Machine-learning estimates, not calculations

Calculations on a substitutional Ca impurity at the Hf site neighboring Cu in an interstitial position in hafnium dioxide (Pca2$_1$) with ML-predicted hybrid DFT (HSE06) (remark: shallow levels aren't counted) yield an E(2+/+) - E$_{VBM}$ of 0.59 eV.
Calculations on a substitutional Be impurity at the Al site neighboring a substitutional Y impurity at the Al site in corundum (aluminium oxide) with ML-estimated hybrid DFT (HSE06) (remark: shallow levels aren't counted) yield an E(+/0) - E$_{VBM}$ of 1.01 eV.